Machine-learning estimates, not calculations

the hexagonal LaZn$_{5}$ (0001)/cubic LaRu$_{2}$ (111) interface was studied in surrogate r2SCAN+rVV10, where its interfacial work of separation equals 3 J/m².

the tetragonal Y$_{2}$BiO$_{2}$ (101)/tetragonal W$_{2}$B (211) interface was studied in surrogate r2SCAN+rVV10, where its interfacial work of separation equals 1.8 J/m².

the tetragonal TaNi$_{2}$ (110)/cubic BeTe (110) interface was studied in surrogate r2SCAN+rVV10 (remark: this method failed a lab check: work of separation), where its interfacial work of separation equals 1.9 J/m².

the cubic Gd$_{2}$Ti$_{2}$O$_{7}$ (100)/cubic ZnAl$_{2}$S$_{4}$ (100) interface was studied in surrogate r2SCAN+rVV10, where its interfacial work of separation equals 1.6 J/m².

Within surrogate r2SCAN+rVV10, the cubic VTc (100)/cubic PrCd (100) interface is found to have an interfacial work of separation of 3.5 J/m².

Within surrogate r2SCAN+rVV10, the cubic ScPt$_{3}$ (111)/cubic Ir (111) interface is found to have an interfacial work of separation of 4.3 J/m².

Within surrogate r2SCAN+rVV10, the cubic CoAl (100)/cubic FeCo (110) interface is found to have an interfacial work of separation of 4.6 J/m².

Within surrogate r2SCAN+rVV10, I4/mmm TaNi2(001) on P63/mmc WB2(0001) is found to have an interfacial work of separation of 5.3 J/m².